ML-r2SCAN gives triclinic Mn7 Sc2(010) surface [P1] a surface energy of 1.70 J/m2. ML-r2SCAN+U gives monoclinic Fe1 Ga1 Mn1 Na2 Ni1 O7 [Cc] an electron effective mass of 2.60 m_e. ML-r2SCAN+rVV10 with HSE06 band edges predicts that the SiO2(100) (rutile type)–Cu(001) interface has an electron barrier of 2.26 eV. ML-r2SCAN gives SiO2/HfO2 (amorphous, oxide dipole layer with P/Ta = 75/25) (remark: a learned potential made the glass; this method failed a lab check; the HfO2 is largely crystalline) a threshold shift of -0.524 V. ML-HSE06 predicts that triclinic La3 O12 Sr1 Ti4 [P1] has a predicted band gap of 1.25 eV. ML-r2SCAN+rVV10 predicts that monoclinic C1 F7 Y1 [P21/c] has an electron effective mass of 3.8 m_e. ML-r2SCAN gives triclinic Ir3 Ta1 Zr2 [P1] a bulk modulus of 227 GPa. ML-G0W0 with spin-orbit coupling gives hexagonal Al1 Ge1 K1 O4 [P63] a predicted band gap of 7.31 eV. ML-r2SCAN+U gives Mn3(AsO4)2 [Pm] an electron effective mass of 0.44 m_e. ML-r2SCAN predicts that a neutral Pt vacancy in Ni2TePt3Au [P-6] (Pt-rich) has a formation energy of 0.42 eV. ML-r2SCAN gives orthorhombic Ca1 Cu1 Gd1 S2 Se1 [Cmcm] an electron effective mass of 0.91 m_e. ML-r2SCAN gives Ba8CeSnIr4O24 [R-3m] (remark: without LO-TO splitting) a highest zone-center phonon of 786 cm-1. ML-r2SCAN+rVV10 predicts that Si2N2O(100) on AlP(110), fit 2 (remark: this method failed a lab check) has a work of separation of 2.51 J/m². an ML model of a dielectric-dependent hybrid + spin-orbit coupling predicts that Ba0.5Ca0.5Hf0.25Sn0.75O3/SrTiO3 on SrTiO3(001) (remark: this method failed a lab check) has an electron barrier from the first layer into the second of -1.06 eV. ML-r2SCAN gives triclinic B2 Rh3 Sc22 Ti7 [P1] a resistivity at 300 K of 268 μΩ cm. ML-r2SCAN+rVV10 gives bilayer V3S4 (remark: this method failed a lab check) a work of separation of 0.365 J/m².